Estimates, from a fitted model

# ML-estimated volume per atom [Å³]; ML-estimated enthalpy of formation [eV/atom]; ML-estimated bulk modulus B [GPa]; ML-estimated coefficient of thermal conductivity [W m⁻¹ K⁻¹]
Cs3Cu2S10V5 is 21.9, -1.14, 45, 1.28
monoclinic Ag11Nb3 (C2/m, #12) is 16.93, 0.14, 130, 31.9
Sr2YFeNi2O7 is 12.43, -2.47, 120, 2.94
RbPF6 is 15.03, -3.00, 13, 1.50
AlKC4H4O10 is 11.15, -1.57, 28, 1.99
monoclinic AsFeSe3 (P21/c, #14) is 22.8, -0.27, 29, 2.81
Br6Cs2LiY is 33.9, -2.18, 17, 0.51
BaGdFeCu0.3Co0.7O5.15 is 12.73, -2.53, 120, 2.75
Er0.8Lu1.2C3 is 13.05, -0.46, 140, 12.8
Sr4Nb2O9 is 15.19, -3.19, 100, 2.29
La2Zn7 is 20.3, -0.34, 65, 15.8
SrC3ON7H is 11.64, -0.22, 36, 1.95
tetragonal AlBa2N4P (I-4, #82) is 14.87, -1.26, 110, 3.70
ClGe2O8Sm3 is 14.74, -3.01, 120, 2.29
CaS2 is 21.5, -1.64, 62, 3.46
O4PbTl4 is 20.5, -0.80, 27, 0.87
FeSeF7 is 14.52, -1.99, 17, 1.68
Cl4H2HgK2S is 23.9, -1.17, 16, 0.56
IPdSe3 is 27.1, -0.18, 20, 1.63
Br5H4O6Se4V2 is 18.89, -0.93, 15, 1.20
monoclinic Cl9Rb2Ta3 (C2/m, #12) is 25.9, -1.67, 20, 1.17
Ba3O11Sc2Zn5 is 13.91, -2.68, 120, 2.11
Be2N2Zn is 8.45, -0.86, 170, 12.7
Ge2P2Y5 is 23.6, -1.30, 80, 2.64